Within ML-r²SCAN, Ni3CrMo2O12 (P-1) is found to have a total (electronic + ionic) dielectric constant of 9. Within ML-r²SCAN, Mg4N4Sn (#2) is found to have a total (electronic + ionic) dielectric constant of 13. Within ML-r2SCAN and r2SCAN+rVV10, Al2TeSe4 (I4/m) is found to have a total (electronic + ionic) dielectric constant of 17. Sr4CrTaO8 (Cmmm) was studied in ML-r2SCAN+U, with HSE06's ε∞, where its total (electronic + ionic) dielectric constant equals 19. Within ML-r²SCAN, CaGe(AsO4)2 (C2/c) is found to have a total (electronic + ionic) dielectric constant of 10. Within ML-r2SCAN and r2SCAN+rVV10, ordered Mg1.5Zn1.5ScS5 (#1) is found to have a total (electronic + ionic) dielectric constant of 11. NaO4OsRb (#82) was studied in ML-r²SCAN, where its total (electronic + ionic) dielectric constant equals 7. Within ML-r2SCAN+rVV10 and HSE06, FeIn4Se8Zn (#81) is found to have a total (electronic + ionic) dielectric constant of 10. Within ML-r²SCAN, Er2OSe2 (#14) is found to have a total (electronic + ionic) dielectric constant of 17. Fe2O14P4Sr (#2) was studied in ML-r2SCAN+U and HSE06, where its total (electronic + ionic) dielectric constant equals 10. Within ML-r²SCAN, Mg2O8Sn3 (#12) is found to have a total (electronic + ionic) dielectric constant of 9. Within ML-r2SCAN+U+rVV10 and HSE06, AsH7O5Ru2V (#4) is found to have a total (electronic + ionic) dielectric constant of 7. Within ML-r²SCAN, BeGeNa2Se4 (#82) is found to have a total (electronic + ionic) dielectric constant of 9. Within ML-r²SCAN, NaH (P63/mmc) is found to have a total (electronic + ionic) dielectric constant of 7. Mg2NbO7Sb (#12) was studied in ML-r²SCAN, where its total (electronic + ionic) dielectric constant equals 27. Cr3Cu2Mg2Nb2O18 (#102) was studied in ML-r2SCAN+U and HSE06, where its total (electronic + ionic) dielectric constant equals 16.